Estimates, from a fitted model

For each compound: ML-estimated band gap [electron volts]; ML-estimated maximum zone-centre phonon frequency [cm⁻¹]; ML-estimated volume per atom [Å³]; ML-estimated Debye temperature Θ_D [kelvin]
Cs2RbGdBr6 is 4.8 180 41.2 124
ZrFe2O4 is 2.0 701 11.64 444
TeSe2 is 1.2 212 28.2 160
CaP4 is 1.2 498 21.1 362
Ce2ClGeP3 is 1.0 374 23.5 274
Ba2Pr3In4Br3O11 is 3.1 636 17.33 306
Sr5Zn0.99Al6Cd0.01Se15 is 3.4 429 26.5 231
Ga0.92Sb1.08Se0.03 is 0.65 232 28.7 262
SrAsNF3 is 4.6 928 15.54 293
Fe0.96Co0.04Se is 0.9 277 19.02 207
ZnCd3(SeCl2)2 is 2.8 293 25.5 183
HgFe2S4 is 0.8 391 20.7 219
Mg0.97Ca0.03O is 7.6 504 9.46 913
Sc3V2SbO12 is 3.3 907 11.99 498
Mo0.54W0.46S2 is 2.0 463 17.75 285
CuIn0.74Al0.26Se2 is 1.3 345 23.5 231
HgSe4ZnZr is 1.4 268 25.2 187
I-42m Cs2HgGeSe4 is 2.2 293 33.2 128
Pmn21 Cu3GeSeS3 is 1.5 376 18.92 313
Na8CeO6 is 3.3 476 14.18 460
Sr2P2Hg is 1.2 282 26.9 241
ZnMoN2 is 1.2 795 10.05 567
Sc6GeO12 is 5.3 774 11.45 637
Mg6Cr2Fe4Bi3S19 is 0.9 396 20.6 289